Approximate values from a learned model for materials that may not exist (not first-principles results):

When amorphous Al63Si37 oxide is calculated with an ML model of a learned potential, the dens. is 2.62 g/cc.

We ran an ML model of a learned potential on non-crystalline Si₀.₅₆Al₀.₂₈Ta₀.₁₆O₁.₉₄ and found that its dens. is 3.13 g/cc.

We ran an ML model of a learned potential on amorphous Ge30Si10S60 and found that its dens. is 2.71 g/cc.

We ran an ML model of a learned potential on non-crystalline Al₀.₆Ta₀.₃Si₀.₁O₁.₈₅ and found that its dens. is 4.55 g/cc.